Values estimated by a neural network for real and hypothetical materials (not calculations).

Ag₂Te₂Se (space group #12); ML-r2SCAN+rVV10; hydrostatic bulk modulus: 48 GPa
NbRhNiB2 (space group I-4m2); ML-r²SCAN; hydrostatic bulk modulus: 288 GPa
CuNi24PIr2Pt12 (space group I4/mmm); ML-r²SCAN; hydrostatic bulk modulus: 230 GPa
Ni₃Sr₂ (space group #164); ML-r2SCAN+rVV10; hydrostatic bulk modulus: 36 GPa
Al₆Ag (space group #166); ML-r²SCAN; hydrostatic bulk modulus: 96 GPa
Fe₂Yb₂CP₂ (space group #12); ML-r²SCAN; hydrostatic bulk modulus: 73 GPa
AlMnSbO6 (space group P-31c); ML-r2SCAN+U; hydrostatic bulk modulus: 215 GPa
Ni₁₁Sb (space group #164); ML-r2SCAN+rVV10; hydrostatic bulk modulus: 201 GPa
RuCoO₄ (space group #14); ML-r2SCAN+U; hydrostatic bulk modulus: 209 GPa
ZnSr₅ (space group #123); ML-r²SCAN; hydrostatic bulk modulus: 14 GPa
Hf₄In₃GaSn₃GeIr₄ (space group #6); ML-r²SCAN; hydrostatic bulk modulus: 132 GPa
Ba3SnP3 (space group P21/c); ML-r2SCAN+rVV10; hydrostatic bulk modulus: 40 GPa
Tl₂AsP₂S₇ (space group #15); ML-r2SCAN+rVV10; hydrostatic bulk modulus: 17 GPa
η-Zn₂Hf₄N; ML-r2SCAN+rVV10; hydrostatic bulk modulus: 152 GPa
Sn₂Cu₅Zn₇AlLa₄ (space group #8); ML-r²SCAN; hydrostatic bulk modulus: 78 GPa
NdRu2Sb2 (space group I4/mmm); ML-r²SCAN; hydrostatic bulk modulus: 120 GPa
WRh6Mg (space group P4/mmm); ML-r²SCAN; hydrostatic bulk modulus: 245 GPa
SrMg4O5 (space group Immm); ML-r²SCAN; hydrostatic bulk modulus: 137 GPa
Au₃Mg₄Sc (space group #123); ML-r²SCAN; hydrostatic bulk modulus: 78 GPa
Au₄CuMg (space group #12); ML-r²SCAN; hydrostatic bulk modulus: 130 GPa
Zr3Al2N (space group P4132); ML-r²SCAN; hydrostatic bulk modulus: 146 GPa
PuCaSr₂O₆ (space group #14); ML-r²SCAN; hydrostatic bulk modulus: 110 GPa
Al₂HfSc₄ (space group #166); ML-r²SCAN; hydrostatic bulk modulus: 75 GPa
Al₄TmC₄ (space group #72); ML-r²SCAN; hydrostatic bulk modulus: 170 GPa
CrRe₃B₄ (space group #44); ML-r²SCAN; hydrostatic bulk modulus: 322 GPa
lutetium trihydroxide (space group #148); ML-r²SCAN; hydrostatic bulk modulus: 61 GPa
TiB₄Mg (space group #216); ML-r²SCAN; hydrostatic bulk modulus: 190 GPa
AgPdY (space group #62); ML-r²SCAN; hydrostatic bulk modulus: 96 GPa
In₅Mn (space group #182); ML-r²SCAN; hydrostatic bulk modulus: 47 GPa
Y₂Si₅ (space group #25); ML-r²SCAN; hydrostatic bulk modulus: 84 GPa
AgAlTeSe (space group I212121); ML-r2SCAN+rVV10; hydrostatic bulk modulus: 53 GPa
CuMg₄Se₅ (space group #1); ML-r²SCAN; hydrostatic bulk modulus: 48 GPa